Surrogate-model predictions.

As₂Te₂Se [R3̄m], H at an interstitial site (Hᵢ); an ML model of the study of a defect (r2SCAN+rVV10, against HSE06's band edges) (remark: further charges may be stable); ΔE_f of the defect at midgap under optimal growth conditions for its formation: 1.51 eV
Hg2CdTe2S [Cmc21], interstitial H; an ML model of the study of a defect (r2SCAN+rVV10, against HSE06's band edges) (remark: further charges may be stable); ΔE_f of the defect at midgap under optimal growth conditions for its formation: 1.00 eV